Estimated by a model fitted to DFT

| compound | case | theory | result |
|---|---|---|---|
| monoclinic HfO2 | nearest-neighbor pair of Zr substituting for Hf and an Ag atom occupying a Hf site | estimated HSE06 | fixed-charge binding energy (q = -2) 0.09 eV |
| sapphire (Al2O3) | extra Li atom between lattice sites with the Li-on-Al substitution as its nearest neighbour | ML-predicted HSE06 | defect-pair binding energy for Li_Al(-2) + Li_i(+1) → Li_Al–Li_i(-1) 1.53 eV |